Machine-learning estimates, not calculations

estimated HSE06 predicts that a Be atom occupying a Hf site next to a C atom occupying an O site in monoclinic HfO2 has a binding energy with the Fermi level at mid-gap of 4.56 eV.